Machine-learning estimates, not calculations

When Sr(001) on B-ended YB2(0001) (aluminium diboride structure) is calculated with estimated r2SCAN+rVV10 (remark: this method has passed no lab check, and failed one on pairs that react), the work of interfacial separation per unit area is 2.9 J m-2.

When Fm-3m Rb2S(110) on F-43m YNiSb(110) is calculated with estimated r2SCAN+rVV10, the interface separation energy is 0.97 J m-2.

When Cu2ZnGeSe4(101)/MgBr2(0001) is calculated with estimated r2SCAN+rVV10, the interface separation energy is 0.16 J m-2.

When P4/mmm K2PdCl4(001) on Fm-3m LiF(100) is calculated with estimated r2SCAN+rVV10, the interface separation energy is 0.18 J m-2.